Approximate values: calculated results with some random noise added.

The binding energy of the complex for Ge(Al)• + Vac(N)• → (Ge(Al)-Vac(N))•• (positive if bound) for the (Vac(N)–Ge(Al)) defect complex in wurtzite aluminum nitride, according to approximate r²SCAN, is about 0.35 eV.
This section concerns the (Vac(O)–Hf(In)) defect complex in IGZO (P2/m, no. 10, alloy with ordered site occupancy), whose binding energy of the complex for Hf(In)• + Vac(O)× → (Hf(In)-Vac(O))• (positive if bound) in approximate r²SCAN is about -0.4 eV.
Note that the approximate HSE binding energy of the complex for Be(Ga)× + Mg(Ga)× + h⁺ → (Be(Ga)-Mg(Ga))• (positive if bound) for Be on Ga's site next to Mg on Ga's site in wurtzite GaN (P63mc) (remark: the host may rearrange around Be_Ga–Mg_Ga(+1)) is 0.90 eV.
Applied to S on N's site next to Si on B's site in BN (F-43m), approximate HSE gives the binding energy of the complex for S(N)• + Si(B)× → (S(N)-Si(B))• (positive if bound) as about -0.30 eV.
For the (P(Se)–Cl(Se)) defect complex in 2H-tungsten diselenide, the binding energy of the complex for EF at midgap (positive if bound) expected from approximate HSE is 1.1 eV.
Approximate HSE puts the binding energy of the complex for EF at midgap (positive if bound) for the (Sb(Si)–P(Si)) defect complex in zinc-blende Si₀.₅Ge₀.₅ (F-43m, no. 216, alloy with ordered site occupancy) (remark: P_Si(+1) can rearrange into a lower defect) at about -0.15 eV.
